compound; symmetry; method; elastic modulus [GPa]
CsZnInAs2; P-4n2; ML-r²SCAN+rVV10; 58
Y2RhAl; R3m; ML-r²SCAN; 54
La3CGe2; Fddd; ML-r²SCAN; 81
YMgGa3FeRu4; P4/mmm; ML-r²SCAN; 178